Properties predicted by machine learning:

1. amorphous 94.2SiO2·5.8Ga2O3: ML-r²SCAN+rVV10 (remark: a learned potential made the glass) formation energy per atom -2.86 eV/atom
2. amorphous 64.9SiO2·24.3B2O3·10.8Al2O3: ML-r²SCAN+rVV10 (remark: a learned potential made the glass) formation energy per atom -2.84 eV/atom
3. a-As24C18Se58: ML-r²SCAN+rVV10 (remark: a learned potential made the glass) formation energy per atom -0.05 eV/atom
4. amorphous Co73B15Hf12: ML-DFT (r2SCAN) (remark: a learned potential made the glass) formation energy per atom -0.06 eV/atom
5. a-Zr0.65Mg0.28Y0.07O1.026N0.44: ML-r²SCAN+rVV10 (remark: a learned potential made the glass) formation energy per atom -2.86 eV/atom
6. a-B84N16 (ρ = 2.171 g/cm³): ML-r²SCAN+rVV10 (remark: a learned potential made the glass) formation energy per atom -0.07 eV/atom
7. a-Si9B54N37 (ρ = 1.833 g/cm³): ML-r²SCAN+rVV10 (remark: a learned potential made the glass) formation energy per atom -0.53 eV/atom
8. amorphous 58.9SiO2·11.1Al2O3·20BaO·10ZrO2: ML-r²SCAN+rVV10 (remark: a learned potential made the glass) formation energy per atom -3.17 eV/atom
9. amorphous 53.1SiO2·21B2O3·23.5TiO2·2.5Al2O3: ML-r²SCAN+rVV10 (remark: a learned potential made the glass) formation energy per atom -2.88 eV/atom
10. a-Zr53Sn10Se37: ML-r²SCAN+rVV10 (remark: a learned potential made the glass) formation energy per atom -0.98 eV/atom
11. a-Ga18As9Se12S61: ML-r²SCAN+rVV10 (remark: a learned potential made the glass) formation energy per atom -0.25 eV/atom
12. a-Fe10P27C48H15 (ρ = 2.426 g/cm³): ML-r²SCAN+rVV10 (remark: a learned potential made the glass) formation energy per atom 0.24 eV/atom